Surrogate-model predictions

Within surrogate HSE06, the N(i)–S(O) center in monoclinic ZrO2 is found to have a binding energy Eb (> 0 is attractive) for S(O)[6+] + N(i)[2+] → (S(O)-N(i))[8+] of -1.35 eV.

Within ML-predicted HSE06, C on F's site next to interstitial Li in CaF2 (space group Fm-3m) (remark: shallow levels aren't counted) is found to have a trap level Et − Ev (−/0) of 6 eV.

Within ML-estimated HSE06, the Sn(Mg)–Ga(O) center in MgO (space group Fm-3m) (remark: shallow levels aren't counted) is found to have a trap level Et − Ev (2−/−) of 6.52 eV.

The H(i)–Zn(Hf) center in HfZrO4 (space group Pc) (ordered alloy) was studied in estimated HSE06, where its binding energy Eb (> 0 is attractive) for Zn(Hf)[2−] + H(i)[−] → (Zn(Hf)-H(i))[3−] equals 0.08 eV.

Cu on Hf's site next to N on O's site in monoclinic HfO2 (space group P21/c) was studied in surrogate HSE06 (remark: shallow levels aren't counted), where its trap depth Ec − Et (2−/0) equals 3.12 eV.

Ag on In's site next to a vacancy of O in bixbyite In2O3 (space group Ia-3) was studied in ML-estimated HSE06, where its binding energy Eb (> 0 is attractive) for Ag(In)[0] + V(O)[2+] → (Ag(In)-V(O))[2+] equals 0.82 eV.

Within ML-HSE06, a vacancy of Ga next to interstitial Be in wurtzite GaN (space group P63mc) (remark: shallow levels aren't counted) is found to have a trap level Et − Ev (+/2+) of 0.02 eV.

Mg on Sn's site next to Ti on Sn's site in rutile SnO2 (space group P42/mnm) was studied in ML-estimated HSE06, where its binding energy Eb (> 0 is attractive) for Mg(Sn)[0] + Ti(Sn)[0] → (Mg(Sn)-Ti(Sn))[0] equals 0.7 eV.

Diffusion of the Sr(N)-V(N) complex in WC-type TaN was studied in ML-estimated r2SCAN, where its migration barrier equals 4.42 eV.

The V(O)–C(O) center in wurtzite BeO (space group P6_3mc) was studied in estimated HSE06, where its binding energy Eb (> 0 is attractive) for Fermi energy at the conduction band edge equals -2.48 eV.

The N(P)–Li(In) center in cubic InP (space group F-43m) was studied in ML-HSE06, where its binding energy Eb (> 0 is attractive) for Fermi energy at the valence band edge equals 0.42 eV.

The V(Al)–Na(La) center in rhombohedral perovskite LaAlO3 was studied in surrogate HSE06, where its binding energy Eb (> 0 is attractive) for Na(La)[2−] + V(Al)[+] → (Na(La)-V(Al))[−] equals 0.71 eV.

Mg on Al's site next to W on Al's site in zinc-blende AlAs (space group F-43m) was studied in estimated HSE06 (remark: shallow levels aren't counted), where its trap level Et − Ev (0/+) equals 0.9 eV.

Ag on Mo's site next to Lu on Mo's site in 2H-MoS2 (space group P63/mmc) was studied in ML-predicted HSE06 (remark: shallow levels aren't counted), where its trap level Et − Ev (3−/2−) equals 1.39 eV.

Within surrogate r2SCAN, Mo migration by the interstitial mechanism in CdTe (space group F-43m) (zinc-blende, charge +1) is found to have a migration barrier of 0.75 eV.

The Cl(C)–C(Si) center in zinc-blende SiC was studied in estimated HSE06, where its binding energy Eb (> 0 is attractive) for Fermi energy at the conduction band edge equals 2.43 eV.

Within ML-predicted HSE06, Cl on N's site next to interstitial Na in BN (space group F-43m) is found to have a binding energy Eb (> 0 is attractive) for neutral pair from neutral constituents of 1.23 eV.

The V(Si)–C(O) center in α-quartz SiO2 (space group P3_221) was studied in surrogate HSE06 (remark: shallow levels aren't counted), where its trap depth Ec − Et (−/0) equals 3.2 eV.

The O(i)–P(Ga) center in β-Ga2O3 (space group C2/m) was studied in ML-predicted HSE06, where its binding energy Eb (> 0 is attractive) for Fermi level at the host's own trapped hole's level equals -0.93 eV.

The Ta(Al)–N(O) center in alpha-Al2O3 was studied in ML-estimated HSE06, where its binding energy Eb (> 0 is attractive) for N(O)[+] + Ta(Al)[2+] → (N(O)-Ta(Al))[3+] equals -0.55 eV.

Within estimated HSE06, the Sn(C)–Nb(C) center in C (space group Fd-3m) is found to have a binding energy Eb (> 0 is attractive) for neutral pair from neutral constituents of -0.36 eV.

Within estimated HSE06, a vacancy of In next to a vacancy of In in CuAu-I ordered InGaAs2 (space group P-4m2) (an ordered alloy) is found to have a binding energy Eb (> 0 is attractive) for V(In)[0] + V(In)[0] → (V(In)-V(In))[0] of 1.22 eV.

Within surrogate HSE06, the Cu(i)–P(O) center in HfSiO4 (space group I4_1/amd) is found to have a binding energy Eb (> 0 is attractive) for P(O)[−] + Cu(i)[+] → (P(O)-Cu(i))[0] of 1.51 eV.

Within ML-estimated HSE06, the Sn(W)–Sb(W) center in 2H-WS2 (space group P6_3/mmc) (remark: shallow levels aren't counted) is found to have a trap level Et − Ev (2−/−) of 0.66 eV.

Within surrogate r2SCAN, diffusion of the Be(Ti)-V(Ti) complex in rock-salt TiN is found to have a migration barrier of 3 eV.

The Cl(i)–C(i) center in diamond cubic Si was studied in ML-estimated HSE06, where its binding energy Eb (> 0 is attractive) for neutral pair from neutral constituents equals 2.21 eV.

Mg on Zn's site next to Nb on Zn's site in wurtzite ZnO (space group P63mc) was studied in estimated HSE06 (remark: shallow levels aren't counted), where its trap level Et − Ev (2+/3+) equals 1.51 eV.

The V(O)–O(Ge) center in α-quartz GeO2 (space group P3_121) was studied in estimated HSE06, where its binding energy Eb (> 0 is attractive) for Fermi energy at mid-gap equals 2.34 eV.

The O(i)–B(Sr) center in tetragonal SrTiO3 was studied in ML-predicted HSE06 (remark: shallow levels aren't counted), where its trap depth Ec − Et (−/+) equals 1.4 eV.

The Sn(Si)–Sn(Si) center in beta-Si3N4 (space group P6_3/m) was studied in ML-estimated HSE06 (remark: shallow levels aren't counted), where its trap level Et − Ev (4−/2−) equals 4.98 eV.

Within estimated HSE06, the Sc(W)–S(Se) center in 2H-WSe2 (space group P6_3/mmc) is found to have a binding energy Eb (> 0 is attractive) for S(Se)[0] + Sc(W)[+] → (S(Se)-Sc(W))[+] of 0.39 eV.

Within surrogate HSE06, the Na(Ga)–Mg(Ga) center in zinc-blende GaAs (space group F-43m) (remark: shallow levels aren't counted) is found to have a trap level Et − Ev (3−/2−) of 0.76 eV.